Calculated results with some random noise added

According to approximate HSE06, substitutional La on the Al site and substitutional Hf on the Al site side by side in α-Al2O3 has a ε(+2/+1) above the valence band maximum of 0.37 eV.
At the approximate HSE06 level, Ni migration by the interstitial mechanism in HfO2 in P21/c (monoclinic, charge 0) shows a migration barrier (within the (1 0 0) plane) of 1.82 eV.